Machine-learning estimates, not calculations

diamond-cubic C, Re diffusing interstitially, doubly positive | ML-estimated r²SCAN | migration barrier 2.92 eV
hexagonal La2O3 (space group P-3m1), complex of C incorporated on the La sublattice and K at an interstitial site (C_La–K_i) | ML-estimated HSE | binding energy for Fermi energy at the conduction band edge (isolated defects minus complex) 1.59 eV
β-N4Si3, complex of Sn incorporated on the Si sublattice and Zr incorporated on the Si sublattice (SnSi–ZrSi) | ML-predicted HSE | binding energy for Sn_Si²⁻ + Zr_Si⁰ -> (Sn_Si-Zr_Si)²⁻ (isolated defects minus complex) 0.48 eV
zinc-blende CdTe, diffusion of the Ta_Cd-V_Cd complex, net charge 0 | ML-r²SCAN | migration barrier 1.46 eV
diamond cubic Si, complex of Ag at a substitutional site and Cr at an interstitial site (Ag_Si–Cr_i) | ML-estimated HSE (remark: shallow levels aren't counted) | (0/-) charge transition level above the VBM 0.89 eV
wurtzite GaN (space group P63mc), complex of Lu incorporated on the Ga sublattice and a N-site vacancy (LuGa–VN) | surrogate HSE | binding energy for Lu_Ga⁰ + V_N⁻ -> (Lu_Ga-V_N)⁻ (isolated defects minus complex) 0.88 eV
tetragonal HfO4Si (space group I41/amd), complex of Re incorporated on the Hf sublattice and a Si-on-Hf antisite defect (ReHf–SiHf) | ML-estimated HSE (remark: shallow levels aren't counted) | (0/-) charge transition level above the VBM 4.8 eV
orthorhombic N2OSi2, C diffusing interstitially, doubly positive | surrogate r²SCAN | migration barrier 1.42 eV
monoclinic O2Zr, complex of C incorporated on the O sublattice and Li at an interstitial site (C_O–Li_i) | surrogate HSE | binding energy for C_O⁴⁺ + Li_i⁺ -> (C_O-Li_i)⁵⁺ (isolated defects minus complex) -0.24 eV
cubic BAs (space group F-43m), Cu on B's site next to Mg on B's site | surrogate HSE | binding energy for Cu_B⁺ + Mg_B⁻ + h⁺ -> (Cu_B-Mg_B)⁺ (isolated defects minus complex) 0.52 eV
3C-CSi (space group F-43m), complex of a C-site vacancy and Fe at an interstitial site (V_C–Fe_i) | surrogate HSE | binding energy for Fermi energy at the conduction band edge (isolated defects minus complex) 2.47 eV
diamond-cubic Ge (space group Fd-3m), La on Ge's site next to Sn on Ge's site | surrogate HSE | binding energy for La_Ge⁰ + Sn_Ge⁰ -> (La_Ge-Sn_Ge)⁰ (isolated defects minus complex) 0.1 eV